Surrogate-model predictions

Crystal, Theory, Remark, Work of separation (WoS) [J/m2]
Pm-3m Pd3Sn(111) on Fddd TiSi2(001), ML-r²SCAN+rVV10, -, 3.2
P-3m1 Ba₃MgNb₂O₉ (0001) covered by Fm-3m Rh (111), ML-r²SCAN+rVV10, this method failed a lab check: work of separation, 1.2
C2/c Pd₅B₂ (100) covered by P6/mmm NbB₂ (11-20), ML-r²SCAN+rVV10, -, 3.3
P-31c Ti₆O (0001) covered by Fd-3m LaMg₂ (111), ML-r²SCAN+rVV10, -, 2.8
Fd-3m Ti₂C (110) covered by Pm-3n Mo₃Si (110), ML-r²SCAN+rVV10, -, 4.3
Pm-3m MgAg(110) on Fm-3m Na2S(111), ML-r²SCAN+rVV10, this method failed a lab check: work of separation, 0.4
I4/mmm K₂HgO₂ (001) covered by Pnma ZrGe (010), ML-r²SCAN+rVV10, this method failed a lab check: work of separation, 0.5
P6₃/mmc LaSeF (0001) covered by R-3m Bi₂Te₃ (0001), ML-r²SCAN+rVV10, -, 0.3